Estimated by a model fitted to DFT

With ML-estimated r²SCAN+rVV10, we obtain for Fm-3m Ir2P(110) on F-43m YNiSb(110) (remark: this method failed a lab check: work of separation) an ideal work of separation (W$_{sep}$) of 2.76 J/m².

Calculations on P63/mmc Tm(10-10) on P4/nmm CaHBr(001) with ML-estimated r²SCAN+rVV10 (remark: this method failed a lab check: work of separation) yield an ideal work of separation (W$_{sep}$) of 0.51 J/m².